Surrogate-model predictions

With surrogate HSE06, we obtain for a Be interstitial defect adjacent to Na at the Hf position in orthorhombic HfO2 in Pca2_1 (remark: shallow levels aren't counted) a transition level ε(+2/+1) measured from the VBM of 0.55 eV.
Calculations on the In vacancy adjacent to Lu at the In position in c-In2O3 with ML-predicted HSE06 yield an E_bind (Lu_In× + V_In′′′ → (Lu_In-V_In)′′′, energy cost of separating the pair) of 0.15 eV.
With ML-predicted HSE06, we obtain for a Fe interstitial defect adjacent to a substitutional Te atom in diamond cubic Si an E_bind (Fermi energy at the conduction band edge, energy cost of separating the pair) of 0.43 eV.
With estimated HSE06, we obtain for a vanadium interstitial defect adjacent to Ti at the Zr position in monoclinic ZrO2 (remark: shallow levels aren't counted) a transition level ε(+3/+2) measured from the VBM of 2.37 eV.